Estimates for ideal, clean interfaces

{"formula": "VB₂(10-12) [P6/mmm] with a Ti₃AlC(100) [Pm-3m] overlayer", "xc": "ML-r2SCAN+rVV10", "work of separation [J/m²]": 4.81}
{"formula": "Ti₂InN(10-10) [P6₃/mmc] with a PdCoO₂(01-12) [R-3m] overlayer", "xc": "ML-r2SCAN+rVV10", "work of separation [J/m²]": 2.16}
{"formula": "BaAu₂P₄(001) [Fddd] with a CdTe(110) [F-43m] overlayer", "xc": "ML-r2SCAN+rVV10", "work of separation [J/m²]": 0.59}
{"formula": "Pmmn TaNi3(010) on R-3m RbErS2(10-14)", "xc": "ML-r2SCAN+rVV10", "remark": "this method failed a lab check: work of separation", "work of separation [J/m²]": 1.86}
{"formula": "LaInO₃(100) [Pnma] with a Sb₂Se₃(100) [Pnma] overlayer", "xc": "ML-r2SCAN+rVV10", "work of separation [J/m²]": 0.62}
{"formula": "NaCl(100) [Fm-3m] with a Ti(10-10) [P6₃/mmc] overlayer", "xc": "ML-r2SCAN+rVV10", "remark": "this method failed a lab check: work of separation", "work of separation [J/m²]": 0.74}
{"formula": "YTaO₄(001) [P2/c] with a CaNb₂O₆(010) [Pbcn] overlayer", "xc": "ML-r2SCAN+rVV10", "work of separation [J/m²]": 2.29}
{"formula": "LiPd(10-10) [P-6m2] with a Ni₃Ge(111) [Pm-3m] overlayer", "xc": "ML-r2SCAN+rVV10", "work of separation [J/m²]": 3.14}
{"formula": "CaAgAs(10-10) [P-62m] with an Au(110) [Fm-3m] overlayer", "xc": "ML-r2SCAN+rVV10", "remark": "this method failed a lab check: work of separation", "work of separation [J/m²]": 2.01}
{"formula": "Fm-3m CaO(100) on F-43m GaN(100)", "xc": "ML-r2SCAN+rVV10", "work of separation [J/m²]": 1.45}
{"formula": "CuGaS₂(110) [I-42d] with an Ag₂BaS₂(0001) [P-3m1] overlayer", "xc": "ML-r2SCAN+rVV10", "work of separation [J/m²]": 0.65}
{"formula": "MgAl₂Se₄(0001) [R-3m] with a Bi₄O₇(010) [P-1] overlayer", "xc": "ML-r2SCAN+rVV10", "work of separation [J/m²]": 0.22}
{"formula": "Rb₂HgO₂(001) [I4/mmm] with a NbRu(101) [P4/mmm] overlayer", "xc": "ML-r2SCAN+rVV10", "remark": "this method failed a lab check: work of separation", "work of separation [J/m²]": 0.38}
{"formula": "Cmcm YGe(111) on Fm-3m Al(100)", "xc": "ML-r2SCAN+rVV10", "work of separation [J/m²]": 1.79}
{"formula": "RuAl(110) on LaAlO3(11−20) (rhombohedral perovskite structure)", "xc": "ML-r2SCAN+rVV10", "remark": "this method failed a lab check: a work of adhesion's change between two substrates", "work of separation [J/m²]": 1.69}
{"formula": "LuS(100) [Fm-3m] with a ZrTe₅(010) [Cmcm] overlayer", "xc": "ML-r2SCAN+rVV10", "work of separation [J/m²]": 0.74}
{"formula": "CoAl(110) in contact with ilmenite-structured ZnTiO₃(0001)", "xc": "ML-r2SCAN+rVV10", "remark": "this method failed a lab check: a work of adhesion's change between two substrates", "work of separation [J/m²]": 1.07}
{"formula": "Co(100) [Fm-3m] with a Nb₃Si₂(111) [P4/mbm] overlayer", "xc": "ML-r2SCAN+rVV10", "work of separation [J/m²]": 4.21}
{"formula": "Fm-3m Al(110) on P21/c Ca3WO6(010)", "xc": "ML-r2SCAN+rVV10", "remark": "this method failed a lab check: work of separation", "work of separation [J/m²]": 1.66}
{"formula": "MgMoN₂(0001) [P6₃/mmc] with an Ag₂SO₄(001) [Fddd] overlayer", "xc": "ML-r2SCAN+rVV10", "work of separation [J/m²]": 1.89}
{"formula": "W(100) [Im-3m] with an YZn(100) [Pm-3m] overlayer", "xc": "ML-r2SCAN+rVV10", "work of separation [J/m²]": 4.04}
{"formula": "Pd₄S(001) [P-42₁c] with a ScAl₃(100) [Pm-3m] overlayer", "xc": "ML-r2SCAN+rVV10", "work of separation [J/m²]": 4.53}
{"formula": "YNi₂(110) [Fd-3m] with a RuO₂(100) [P4₂/mnm] overlayer", "xc": "ML-r2SCAN+rVV10", "work of separation [J/m²]": 4.16}
{"formula": "Pnma CsPbBr3(010) on F-43m CdS(100)", "xc": "ML-r2SCAN+rVV10", "work of separation [J/m²]": 0.69}